# Learned estimates of DFT results for possibly hypothetical materials (not first-principles results)

magnesium metastannate (R3c, no. 161), Hᵢ; ML-r2SCAN with HSE06 band edges (remark: further charges may be stable); (+/0) CTL above the VBM: 4.1 eV